| Compound | Symmetry | System | Theory | Remark | Result |
|---|---|---|---|---|---|
| tetragonal Y2IrAgC | #123 | - | ML-DFT (r2SCAN) | - | CIELAB lightness L* 72.7 |
| orthorhombic Na2O(SeO3)2 | #32 | - | ML-hybrid DFT (HSE06) | - | estimated smallest direct band-gap energy Eg,dir 4.94 eV |
| orthorhombic Nb5Tl2Ni8Ge10Te8 | #63 | - | ML-DFT (r2SCAN) | - | magnetic moment 0.000 μB per atom |
| orthorhombic BaPb2F6 | #71 | at 300 K | ML-r2SCAN+U | - | frequency at which the normalised accumulated lattice thermal conductivity reaches 50% 33.8 1/cm |
| Sn21O6(OH)14Br16 | R32 | - | ML-r2SCAN shifted to the HSE06 gap | - | direct absorption onset at α = 1 μm⁻¹ 3.67 eV |
| triclinic BaAl2Ge3TeS7 | #2 | at 300 K | ML-r2SCAN+rVV10 | - | heat-carrier mean free path (median) 11.0 nm |
| monoclinic RbKSiSe2S | #12 | - | ML-r2SCAN+rVV10 shifted to the HSE06 gap | - | direct absorption onset at α = 10 μm⁻¹ 4.44 eV |
| tetragonal Ca2Au4SnGa3 | #115 | - | ML-DFT (r2SCAN) | - | minimum unscreened ħω_p over polarizations 3.71 eV |
| monoclinic PbCr(SO4)2 | #12 | - | ML-r2SCAN+U | - | energy separation to the next conduction band of the same spin 0.59 eV |
| film of TiSi2(001) [Fddd] on cubic NbO(100) | - | - | ML-r2SCAN+rVV10 | - | work function difference (TiSi2 minus NbO) 0.43 eV |
| monoclinic C2H3AgN4 | #15 | - | ML-r2SCAN+rVV10 | - | estimated volumetric deformation potential of the energy gap 1.46 eV |
| Ca74Ti20La6 amorphous alloy (at.%) | - | - | ML-DFT (r2SCAN) | a learned potential made the glass | mean bond length ⟨d⟩ 3.575 Å |
| rhombohedral CaTiCl6 | #148 | - | ML-r2SCAN+U+rVV10 | - | hole DOS mass mdh 7.1 m_e |
| tetragonal Tb2Fe2Sc | #127 | - | ML-DFT (r2SCAN) | - | R(550 nm) 55.0 % |
| orthorhombic lithium metaarsenite | #57 | - | ML-DFT (r2SCAN) | - | Fröhlich α (holes) 3.8 |
| Ca2Ir3MnGa4 | P-4m2 | - | ML-DFT (r2SCAN) | - | imaginary part of the dielectric function at 633 nm 19.6 |